Estimates for ideal, clean interfaces

ML-predicted r2SCAN+rVV10 run on Bi₂GeTe₄(0001) [R-3m] with a Cu₂ZnGeS₄(110) [I-42m] overlayer finished: work of interfacial separation = 0.31 J/m2
ML-predicted r2SCAN+rVV10 run on MgI₂(01-11) [P-3m1] with a MgGeN₂(100) [Pna2₁] overlayer finished: work of interfacial separation = 0.74 J/m2
ML-predicted r2SCAN+rVV10 run on Sr₂ZnN₂(001) [I4/mmm] with a Si(111) [Fd-3m] overlayer finished: work of interfacial separation = 0.96 J/m2
ML-predicted r2SCAN+rVV10 run on Ag₂O(100) [Pn-3m] with a PaN(100) [Fm-3m] overlayer (remark: this method failed a lab check: work of separation) finished: work of interfacial separation = 4.6 J/m2
ML-predicted r2SCAN+rVV10 run on SnO₂(110)–Cu₃Au(111) interface (remark: this method failed a lab check: a work of adhesion's change between two substrates) finished: work of separation (WoS) = 1.55 J/m2
ML-predicted r2SCAN+rVV10 run on Ta₄N₅(100) [I4/m] with a TaTe₄(100) [P4/mcc] overlayer finished: work of interfacial separation = 1.35 J/m2
ML-predicted r2SCAN+rVV10 run on I-42d CuInS2(110) on Cmce BaSiN2(010) finished: work of interfacial separation = 0.54 J/m2
ML-predicted r2SCAN+rVV10 run on PdSi(111)–La(001) interface (remark: this method has passed no lab check, and failed one on pairs that react) finished: work of separation (WoS) = 2.9 J/m2
ML-predicted r2SCAN+rVV10 run on TlInTe₂(110) [I4/mcm] with a ScPt(110) [Pm-3m] overlayer (remark: this method failed a lab check: work of separation) finished: work of interfacial separation = 1.53 J/m2
ML-predicted r2SCAN+rVV10 run on Ca₂Ge(001) [Pnma] with a LiTl(110) [Pm-3m] overlayer (remark: this method failed a lab check: work of separation) finished: work of interfacial separation = 0.94 J/m2
ML-predicted r2SCAN+rVV10 run on Ag(110) [Fm-3m] with a ThNi₂(0001) [P6/mmm] overlayer finished: work of interfacial separation = 2.57 J/m2
ML-predicted r2SCAN+rVV10 run on I4/mcm Cr5B3(001) on Pm-3m ZrRu(110) finished: work of interfacial separation = 4.92 J/m2